Approximate values from a learned model (not calculations)

When YLiGe2O6 (space group Pc) is calculated with ML-HSE06 hybrid DFT, the predicted bandgap energy is 5.4 eV.
We ran ML-HSE06+D3 on Ag2In3AlTe3Se4S2 (space group P-1) and found that its predicted bandgap energy is 1.2 eV.
We ran ML-HSE06 hybrid DFT on Y2NCl3 (space group Pbcn) and found that its predicted bandgap energy is 4.9 eV.
When Mo2InLiO8 (space group P2_1/c) is calculated with ML-HSE06 hybrid DFT, the predicted bandgap energy is 4.4 eV.
We ran ML-HSE06 hybrid DFT on Sn9Ta2Dy12SrO42 (space group P3m1) (remark: 4f levels left out) and found that its predicted bandgap energy is 4.9 eV.
We ran ML-HSE06 hybrid DFT on BiYSe3 (space group R3m) and found that its predicted bandgap energy is 1.6 eV.
When CrNb3B7 (space group Cmcm) is calculated with ML-HSE06 hybrid DFT, the predicted bandgap energy is 0.0 eV.
When Hg2ZnHf3Ba6Te15 (space group Cc) is calculated with ML-HSE06 hybrid DFT, the predicted bandgap energy is 1.3 eV.
When CeTl3Br6 (space group C2) is calculated with ML-HSE06 hybrid DFT, the predicted bandgap energy is 3.9 eV.
We ran ML-HSE06 hybrid DFT on TiSc2S4 (space group C2/m) and found that its predicted bandgap energy is 1.0 eV.
When PuRbNaCl6 (space group P-31c) is calculated with ML-HSE06 hybrid DFT, the predicted bandgap energy is 2.8 eV.
When AuAgBa2Ge2 (space group P-6m2) is calculated with ML-HSE06 hybrid DFT, the predicted bandgap energy is 0.0 eV.